A fitted model's guesses.

| Crystal | Space group | Functional | Mean electron effective mass [electron masses] |
|---|---|---|---|
| Rb$_{2}$ZnPt$_{2}$O$_{6}$ (rubidium zinc platinum oxide) | C2/m | ML-DFT (r2SCAN) | 1.78 |
| CaVAsO$_{6}$ | P$\bar{1}$ | ML-DFT (r2SCAN) | 4.4 |
| K$_{8}$Si$_{3}$O$_{9}$ | P$\bar{1}$ | ML-DFT (r2SCAN) | 0.73 |
| CsK$_{3}$Ba$_{4}$Be$_{4}$O$_{10}$ | Cmc2$_{1}$ | ML-r2SCAN+rVV10 | 0.62 |
| Ag3VS4 | C2/c | ML-DFT (r2SCAN) | 4.1 |
| Ba$_{3}$AlTe$_{4}$Br | I4/mcm | ML-r2SCAN+rVV10 | 0.57 |
| ScV(PO$_{4}$)$_{2}$ | C2/m | ML-r2SCAN+U | 11.7 |
| RbCu$_{2}$SbF$_{6}$ | I$\bar{4}$ | ML-r2SCAN+rVV10 | 1.49 |